According to ML-r2SCAN+rVV10, monoclinic Gd₇PdSe₉Br₁₃ (P2₁/m, No. 11) has a predicted hydrostatic deformation potential of the gap (dE_g/dlnV) of 0.71 eV.
At the ML-r2SCAN+rVV10 level, orthorhombic Ba₂LaInSe₅ (Cmc2₁, No. 36) shows a predicted hydrostatic deformation potential of the gap (dE_g/dlnV) of 0.23 eV.
According to ML-DFT (r2SCAN), Sr4Hg2Te9O24 (P3m1) has a predicted hydrostatic deformation potential of the gap (dE_g/dlnV) of 0.23 eV.
At the ML-DFT (r2SCAN) level, monoclinic Ag₃SnF₇ (Cm, No. 8) shows a predicted hydrostatic deformation potential of the gap (dE_g/dlnV) of 1.47 eV.
At the ML-r2SCAN+rVV10 level, trigonal FeNi₂(CN)₆ (P3̄, No. 147) shows a predicted hydrostatic deformation potential of the gap (dE_g/dlnV) of -0.65 eV.
According to ML-DFT (r2SCAN), BiBe4O(GaO3)3 (Cm) has a predicted hydrostatic deformation potential of the gap (dE_g/dlnV) of -1.58 eV.
According to ML-r2SCAN+U, cubic InMnF₃ (Pm3̄m, No. 221) has a predicted hydrostatic deformation potential of the gap (dE_g/dlnV) of 2.29 eV.
At the ML-DFT (r2SCAN) level, monoclinic BaMg₄Zr₂Sn₂O₁₃ (C2/c, No. 15) shows a predicted hydrostatic deformation potential of the gap (dE_g/dlnV) of -7.22 eV.
At the ML-DFT (r2SCAN) level, Sr₂MgGe₂O₇ melilite shows a predicted hydrostatic deformation potential of the gap (dE_g/dlnV) of -3.23 eV.
According to ML-DFT (r2SCAN), Sr2GaAlS5 (Cmc21) has a predicted hydrostatic deformation potential of the gap (dE_g/dlnV) of 0.79 eV.
At the ML-r2SCAN+U level, orthorhombic CuCoF₃ (Pmn2₁, No. 31) shows a predicted hydrostatic deformation potential of the gap (dE_g/dlnV) of 0.01 eV.
According to ML-r2SCAN+rVV10, monoclinic Ag₃SnTe₃ (P2₁/c, No. 14) has a predicted hydrostatic deformation potential of the gap (dE_g/dlnV) of 2.11 eV.
According to ML-r2SCAN+U, tetragonal MnCoMoO₆ (P4₂nm, No. 102) has a predicted hydrostatic deformation potential of the gap (dE_g/dlnV) of 0.10 eV.
According to ML-DFT (r2SCAN), tetragonal Na₉Be₂CdH₁₅ (I4/mcm, No. 140) has a predicted hydrostatic deformation potential of the gap (dE_g/dlnV) of -1.20 eV.
At the ML-DFT (r2SCAN) level, rhombohedral barium fluorosilicate (R3̄m, No. 166) shows a predicted hydrostatic deformation potential of the gap (dE_g/dlnV) of -7.17 eV.
At the ML-DFT (r2SCAN) level, Y4Cu3AgTe4Se4 (P3221) shows a predicted hydrostatic deformation potential of the gap (dE_g/dlnV) of 1.76 eV.
At the ML-DFT (r2SCAN) level, monoclinic Nd₂FeGe₂O₈ (Cm, No. 8) (remark: 4f levels left out) shows a predicted hydrostatic deformation potential of the gap (dE_g/dlnV) of -0.02 eV.
At the ML-DFT (r2SCAN) level, orthorhombic Cu₂NiF₆ (Pnnm, No. 58) shows a predicted hydrostatic deformation potential of the gap (dE_g/dlnV) of 2.06 eV.
At the ML-DFT (r2SCAN) level, monoclinic Ga₅TiO₉F (C2/m, No. 12) shows a predicted hydrostatic deformation potential of the gap (dE_g/dlnV) of -2.97 eV.
According to ML-DFT (r2SCAN), trigonal TaHg₃AsO₈ (P3̄m1, No. 164) has a predicted hydrostatic deformation potential of the gap (dE_g/dlnV) of -1.72 eV.
At the ML-r2SCAN+U level, orthorhombic AgNiF₅ (Immm, No. 71) shows a predicted hydrostatic deformation potential of the gap (dE_g/dlnV) of 1.31 eV.
According to ML-DFT (r2SCAN), LiPaO3 (P4mm) has a predicted hydrostatic deformation potential of the gap (dE_g/dlnV) of -0.21 eV.
At the ML-r2SCAN+rVV10 level, monoclinic Ra₄GeP₃H₄Cl₅ (P2₁/m, No. 11) shows a predicted hydrostatic deformation potential of the gap (dE_g/dlnV) of 1.29 eV.
According to ML-r2SCAN+U, Ni3AsPO8 (P312) has a predicted hydrostatic deformation potential of the gap (dE_g/dlnV) of -3.06 eV.